Rough figures, taken from calculations and perturbed at random

| compound | symmetry | case | method | remark | result |
|---|---|---|---|---|---|
| c-In₂O₃ | - | Zn at the In position complexed with Mg at the In position | approximate hybrid DFT (HSE06) | the host may rearrange around Mg_In–Zn_In(+1) | (+/0) thermodynamic transition level above the valence band edge 0.96 eV |
| cuprite Cu₂O | - | Brᵢ migration, -1 charge state | approximate DFT (r2SCAN) | The lowest form's or the saddle's largest moves, in the smaller cell and then in HSE06, add up to over 0.8 Å, so HSE06's value is less sure | migration barrier for 3D diffusion 0.76 eV |
| hafnon (HfSiO₄) | - | N at the O position complexed with N at the O position | approximate hybrid DFT (HSE06) | - | pairing energy ((N_O-N_O)²⁺ from N_O⁺ + N_O⁺, > 0 is attractive) 3.11 eV |
| zincblende ZnSe | - | Sbᵢ migration, +1 charge state | approximate DFT (r2SCAN) | - | migration barrier for 3D diffusion 0.12 eV |
| monoclinic InGaZnO₄ | P2/m | In vacancy, alloy with ordered site occupancy | approximate hybrid DFT (HSE06) | - | (2-/3-) thermodynamic transition level below the conduction band edge 1.51 eV |
| tetragonal SrTiO₃ | - | V_O-mediated F_O diffusion, +3 charge state | approximate DFT (r2SCAN) | The guest and the vacancy have formal charges of one sign, so they may repel, and be kept together only by the definition | migration barrier for 3D diffusion 0.07 eV |
| SiC | F-43m | vanadium migration by the interstitial mechanism, 3C, charge 0, unpaired electrons: 5 | approximate hybrid DFT (HSE06) | In r2SCAN, at the highest saddle, a mostly filled level lies 0.13 eV above the host's conduction edge, so with that method's gap the defect may not hold this charge there; If the spin changes on the way, to 3 unpaired electrons, the barrier in r2SCAN could be as low as 2.88 eV; If the spin changes on the way, to 3 unpaired electrons, the barrier in HSE06 could be as low as 2.90 eV; If the spin changes on the way, to 1 unpaired electrons, the barrier in r2SCAN in the smaller cell could be as low as 3.09 eV | migration barrier for 3D diffusion 4.07 eV |
| HfZrO4 | Pc | Al on Zr's site next to Si on Hf's site, an ordered alloy | approximate hybrid DFT (HSE06) | - | (0/-) thermodynamic transition level above the valence band edge 0.9 eV |
| zincblende GaAs | - | Te at the As position complexed with Se at the As position | approximate hybrid DFT (HSE06) | - | pairing energy (neutral defects, > 0 is attractive) -0.01 eV |
| zincblende InP | - | Zn at the In position complexed with Se at the P position | approximate hybrid DFT (HSE06) | - | pairing energy ((Se_P-Zn_In)⁰ from Se_P⁺ + Zn_In⁻, > 0 is attractive) 0.25 eV |
| CuAu-I ordered In₀.₅Ga₀.₅As | P4̄m2 | Zn at the Ga position complexed with Te at the As position, alloy with ordered site occupancy | approximate hybrid DFT (HSE06) | - | pairing energy (E_F at the CBM, > 0 is attractive) 0.61 eV |
| monoclinic ZrO₂ | - | La at the Zr position complexed with Al at the Zr position | approximate hybrid DFT (HSE06) | the host may rearrange around Al_Zr–La_Zr(0) | pairing energy (neutral defects, > 0 is attractive) 2.47 eV |